ML-r²SCAN predicts that Fr2TlScF6 (space group Cm, no. 8) has a hole effective mass of 2.78 mₑ. ML-r2SCAN+rVV10 predicts that Rb5AgO2Te (space group P4/mmm) has a hole effective mass of 2.63 mₑ. ML-r2SCAN+U gives HfVF6 (space group Fm-3m, no. 225) a hole effective mass of 14.5 mₑ. ML-r²SCAN predicts that UTiNb2O10 (space group P-3m1, no. 164) has a hole effective mass of 2.91 mₑ. ML-r²SCAN gives Sn5H8F12 (space group I4/mmm, no. 139) a hole effective mass of 2.65 mₑ. ML-r²SCAN predicts that CdPt(PO4)2 (space group C2/m, no. 12) has a hole effective mass of 2.50 mₑ. ML-r²SCAN predicts that HgZnSnO4 (space group P1) has a hole effective mass of 2.72 mₑ. ML-r²SCAN gives CaAgAs3O9 (space group P-1, no. 2) a hole effective mass of 8.5 mₑ. ML-r²SCAN predicts that Ba6TaNb3Co2O18 (space group P2, no. 3) has a hole effective mass of 6.9 mₑ. ML-r2SCAN+rVV10 predicts that C4H21BiO6 (space group P21/m, no. 11) has a hole effective mass of 3.6 mₑ. ML-r2SCAN+U gives Fe3CoSn5B2F27 (space group P-1) a hole effective mass of 20.8 mₑ. ML-r2SCAN+rVV10 predicts that Ca4Y2GeSe5 (space group C2/m, no. 12) has a hole effective mass of 0.53 mₑ. ML-r2SCAN+U gives NaLi2Cr2FeO6 (space group C2/m, no. 12) a hole effective mass of 6.6 mₑ. ML-r2SCAN+U gives V2Fe3Co3As4O24 (space group P21/m, no. 11) a hole effective mass of 7.6 mₑ. ML-r2SCAN+U predicts that NaCoPS4 (space group P21/c) has a hole effective mass of 6.4 mₑ. ML-r2SCAN+rVV10 predicts that Sc13TlTe5S15 (space group I-4m2, no. 119) has a hole effective mass of 0.64 mₑ. ML-r2SCAN+rVV10 gives C9H14N2O2Se (space group P-1) a hole effective mass of 7.1 mₑ. ML-r2SCAN+U gives Co2VO5 (space group Cc, no. 9) a hole effective mass of 5.9 mₑ. ML-r2SCAN+rVV10 predicts that Li4IBrCl2 (space group I-4, no. 82) has a hole effective mass of 2.79 mₑ. ML-r²SCAN gives AgBi3O4Cl2 (space group Amm2, no. 38) a hole effective mass of 3.04 mₑ. ML-r2SCAN+rVV10 gives C14H12Br4 (space group Pmc21, no. 26) a hole effective mass of 4.6 mₑ. ML-r2SCAN+rVV10 predicts that KGdCuAg2AuCl10 (space group R3) has a hole effective mass of 2.34 mₑ. ML-r2SCAN+U gives Rb6Li4Mn5Zn5F30 (space group Ima2) a hole effective mass of 19.2 mₑ. ML-r2SCAN+rVV10 predicts that Sb9S11N4 (space group P1, no. 1) has a hole effective mass of 2.87 mₑ.